ML-r²SCAN+U shifted to the HSE06 gap predicts that barium cobalt neptunium oxide (Ba2CoNpO6) [Fm-3m] has an estimated blueshift of the absorption onset from the bandgap of 0.34 eV.
ML-r²SCAN shifted to the HSE06 gap predicts that MgGaCrO4 [Imma] has an estimated blueshift of the absorption onset from the bandgap of 0.44 eV.
ML-r²SCAN shifted to the HSE06 gap predicts that ScNbO4 (scandium orthoniobate) [P2_1/c] has an estimated blueshift of the absorption onset from the bandgap of 0.54 eV.
ML-r²SCAN shifted to the HSE06 gap + SOC gives Ga2RuO5 [P-1] an estimated blueshift of the absorption onset from the bandgap of 0.07 eV.
ML-r²SCAN+rVV10 shifted to the HSE06 gap predicts that zirconium tin oxide (ZrSn2O6) [P-1] has an estimated blueshift of the absorption onset from the bandgap of 0.34 eV.
ML-r²SCAN+rVV10 shifted to the HSE06 gap gives SrYAgTe2O [Cmcm] an estimated blueshift of the absorption onset from the bandgap of 0.45 eV.
ML-r²SCAN shifted to the HSE06 gap gives lithium aluminum titanium oxide (LiAlTiO4) [Imma] an estimated blueshift of the absorption onset from the bandgap of 0.33 eV.
ML-r²SCAN+rVV10 shifted to the HSE06 gap predicts that C9H6O4Cd [P21/c] has an estimated blueshift of the absorption onset from the bandgap of 0.07 eV.
ML-r²SCAN+rVV10 shifted to the HSE06 gap predicts that cesium sodium thorium selenide (CsNaThSe3) [Cmcm] has an estimated blueshift of the absorption onset from the bandgap of 0.23 eV.
ML-r²SCAN+U+rVV10 shifted to the HSE06 gap predicts that rubidium chromium bromide (RbCrBr3) [C2/m] has an estimated blueshift of the absorption onset from the bandgap of 0.09 eV.
ML-r²SCAN+rVV10 shifted to the HSE06 gap gives B24As3P [R3m] an estimated blueshift of the absorption onset from the bandgap of 0.89 eV.
ML-r²SCAN shifted to the HSE06 gap predicts that Cs2TlYF6 [Cmcm] has an estimated blueshift of the absorption onset from the bandgap of 0.13 eV.